Approximate values from a learned model (not first-principles results):

Within ML-r2SCAN meta-GGA, VClCs2 (space group P-3m1) is found to have a P(E_F) of 14 %.
Mg2Zn3Cu2Si3Ru2 (space group P-62m) was studied in ML-r2SCAN meta-GGA, where its reflectance at 650 nm equals 51 %.
Within ML-r2SCAN meta-GGA, Ti3Ni3B6Mo4 (space group Immm) is found to have an ε_2^inter(0.5 eV) of 62.
Within ML-r2SCAN meta-GGA, intermetallic MnNiRh2 (space group I-4m2) is found to have a P(E_F) of 5 %.
Within ML-r2SCAN meta-GGA, the copper magnesium telluride Cu2MgTe2 (space group Pnnm) is found to have a bandgap (r2SCAN, SOC not included) of 0.9 eV.
the anatase-type TiO2(001)/Sb(0001) interface was studied in ML-r2SCAN+rVV10 (remark: this method failed a lab check), where its angle of contact equals 80 deg.
I4/mmm Pa(110) on Fm-3m CaO(100) was studied in ML-r2SCAN+rVV10, where its dipole-induced potential shift at the interface equals 2.9 eV.
intermetallic Pd3Mn5 (space group Cmmm) was studied in ML-r2SCAN meta-GGA, where its ε_2^inter(5 eV) equals 6.6.
NiRuF5 (space group C2/c) was studied in ML-r2SCAN+U shifted to the HSE06 gap, where its n_c(589 nm) equals 1.7.
Within ML-r2SCAN meta-GGA, intermetallic SrIrZn2Al (space group Imm2) is found to have a lowest plasmon energy of 13 eV.
the sodium gadolinium selenide NaGdSe2 (space group R-3m) was studied in ML-r2SCAN+rVV10, where its max. atomic-sphere spin moment m_s equals 7.0 μB.
Within ML-r2SCAN meta-GGA, Y6Ge2TiSe3 (space group C2/m) is found to have a single-crystal elastic constant C13 of 45 GPa.
Within ML-r2SCAN meta-GGA, CaHfTi2O7 (space group C2) is found to have a phonon free energy F_ph(600 K) of -49 meV per atom.
Sc2GeBi5 (space group Cmmm) was studied in ML-r2SCAN+rVV10, where its ρλ equals 14 ×10⁻¹⁶ Ω m².
Within ML-r2SCAN meta-GGA, the platinum bismuth antimonide Pt4Bi3Sb5 (space group R3) is found to have a longitudinal sound velocity v_L of 3.9 km s⁻¹.
Sr2GeO3 (space group P63) was studied in ML-r2SCAN meta-GGA, where its predicted min. direct gap equals 3.2 eV.
Within ML-r2SCAN meta-GGA, intermetallic NbRhAl2 (space group Pnma) is found to have a reflectance at 550 nm of 54 %.
VWSe2Te2 (space group P-6m2) was studied in ML-r2SCAN+U+rVV10 and HSE06, where its max. thickness-mode k² equals 0.2 %.
Within ML-r2SCAN meta-GGA, neodymium pyrosilicate (space group P-1) is found to have a Poisson ratio (ν) of 0.31.
Within ML-r2SCAN+rVV10, NbTl10Sb9Te23 (space group P4/mmm) is found to have an RMS Fermi velocity of 3.9 ×10⁵ m/s.
ZnAu2SnO6 (space group R3) was studied in ML-r2SCAN+U and HSE06, where its integrated intensity of the strongest infrared absorption band equals 2068 km/mol.
the hafnium nickel silicide Hf3NiSi2 (space group Pnma) was studied in ML-r2SCAN meta-GGA, where its single-crystal elastic constant C44 equals 103 GPa.
Within ML-r2SCAN meta-GGA, Ba2CuMoO6 (space group Fm-3m) is found to have a predicted V(∂E_g^dir/∂V) of 2.5 eV.
Within ML-r2SCAN+rVV10 and r2SCAN, the lithium iron chloride LiFeCl3 (space group P21/m) is found to have an average LO phonon energy of 35 meV.